# Surrogate-model predictions for real and hypothetical materials (not calculations)

We ran ML-r²SCAN+rVV10 on orthorhombic Ce$_{4}$Ge$_{2}$ICl$_{4}$ [Pmc2$_{1}$] and found that its cohesive energy is 4.80 eV atom⁻¹.
We ran ML-DFT-r2SCAN on orthorhombic La$_{3}$Au$_{2}$Be$_{9}$ [Immm] and found that its cohesive energy is 3.93 eV atom⁻¹.
When monoclinic Ni$_{3}$PSe$_{2}$S$_{2}$ [Pc] is calculated with ML-DFT-r2SCAN, the cohesive energy is 3.90 eV atom⁻¹.
When monoclinic Cs$_{3}$AlO$_{3}$ [C2/m] is calculated with ML-DFT-r2SCAN, the cohesive energy is 4.10 eV atom⁻¹.
We ran ML-DFT-r2SCAN on tetragonal ScRhZn [P4/nmm] and found that its cohesive energy is 4.36 eV atom⁻¹.
When monoclinic RbPuFe$_{11}$S$_{19}$ [P2$_{1}$/m] is calculated with ML-r²SCAN+rVV10, the cohesive energy is 4.32 eV atom⁻¹.
When orthorhombic Zn$_{4}$Cu$_{2}$Si$_{12}$Ni$_{5}$Pt$_{2}$ [Cmm2] is calculated with ML-DFT-r2SCAN, the cohesive energy is 4.43 eV atom⁻¹.
When Ti3Ru8Ag [R3m] is calculated with ML-DFT-r2SCAN, the cohesive energy is 5.74 eV atom⁻¹.
When triclinic Cs$_{2}$Zn$_{2}$ZrSe$_{4}$O [P-1] is calculated with ML-DFT-r2SCAN, the cohesive energy is 3.78 eV atom⁻¹.
When Ca2LaTiCd2InAu [R3m] is calculated with ML-DFT-r2SCAN, the cohesive energy is 3.03 eV atom⁻¹.
When cubic Laves phase YAl$_{2}$ is calculated with ML-DFT-r2SCAN, the cohesive energy is 4.38 eV atom⁻¹.
When hexagonal Cr$_{3}$Tl [P6$_{3}$/mmc] is calculated with ML-DFT-r2SCAN, the cohesive energy is 2.88 eV atom⁻¹.
We ran ML-DFT-r2SCAN on orthorhombic YIrMoO$_{6}$ [Pna2$_{1}$] and found that its cohesive energy is 6.02 eV atom⁻¹.
When trigonal PuZrZn$_{2}$N$_{4}$ [P-3m1] is calculated with ML-DFT-r2SCAN, the cohesive energy is 4.87 eV atom⁻¹.
When tetragonal Mg$_{4}$PdIn [I4/mcm] is calculated with ML-DFT-r2SCAN, the cohesive energy is 2.54 eV atom⁻¹.
When LaPd2SiSb [P4/nmm] is calculated with ML-DFT-r2SCAN, the cohesive energy is 4.86 eV atom⁻¹.